Compound & Theory & Interfacial dipole [eV] \\
\hline
Hg2GeSe4(001) on top of nickel fluoride (100) & ML-r2SCAN+rVV10 & -0.72 \\
zirconium(0001) on top of Na2PtO2(001) & ML-r2SCAN+rVV10 & 2.99 \\
tantalum diboride (10-12) on top of monoclinic gallium oxide (100) & ML-r2SCAN+rVV10 & -0.03 \\
cobalt monosilicide (100) on top of Y6WO12(10-11) & ML-r2SCAN+rVV10 & 1.15 \\
magnesium germanium arsenide (001) on top of silver indium sulfide (101) & ML-r2SCAN+rVV10 & -0.45 \\
tantalum hemicarbide (0001) on top of thallium gallium telluride (110) (I4/mcm) & ML-r2SCAN+rVV10 & 1.41 \\
lithium fluoride (100) on top of Si3Ge(110) [diamond structure (100)] & ML-r2SCAN+rVV10 & -1.71 \\
strontium metaantimonate (11-20) on top of titanium dioxide (101) (I41/amd) & ML-r2SCAN+rVV10 & -0.32 \\
dicopper tin trisulfide (010) on top of trigonal silica(10-10) & ML-r2SCAN+rVV10 & -1.44 \\
dysprosium oxytelluride (103) on top of tantalum(V) nitride (023) & ML-r2SCAN+rVV10 & -0.75 \\
indium arsenide (110) on top of aluminum fluoride (10-11) & ML-r2SCAN+rVV10 & -2.12 \\
Fm-3m Ag(100) on P21/c La2SiO5(10-1) & ML-r2SCAN+rVV10 & 0.81 \\
strontium sulfide (100) on top of cadmium fluoride (110), fit 2 & ML-r2SCAN+rVV10 & -0.18 \\
1T'-MoTe2(001) on top of strontium pyroborate (001) & ML-r2SCAN+rVV10 & 0.40 \\
Fe3Al2Si4(001) on top of RbNdO2(0001) & ML-r2SCAN+rVV10 & 2.74 \\
molybdenum trioxide (100) on top of zinc metagermanate (0001) & ML-r2SCAN+rVV10 & 0.18 \\
magnesium oxide (100) on top of NaErS2(10-14) & ML-r2SCAN+rVV10 & -1.00 \\
P63/mmc V2AlC(0001) on P4bm Ba2TiSi2O8(100) & ML-r2SCAN+rVV10 & 2.11 \\
P-3m1 MgI2(0001) on Pnma NdGaO3(001) & ML-r2SCAN+rVV10 & -0.35 \\
zirconium(10-10) on top of RbSmTe2(10-14) (R-3m), fit 2 & ML-r2SCAN+rVV10 & 0.68 \\
zirconium monosulfide (001) on top of Bi2OS2(001), fit 2 & ML-r2SCAN+rVV10 & -0.67 \\
zirconium silicate (100) on top of silicon carbide (100) (F-43m) & ML-r2SCAN+rVV10 & -1.70 \\
sodium fluoride (100) on top of tellurium dioxide (101) & ML-r2SCAN+rVV10 & -0.47 \\
hexagonal gallium nitride (0001)A on top of strontium bromide (100) & ML-r2SCAN+rVV10 & -0.10 \\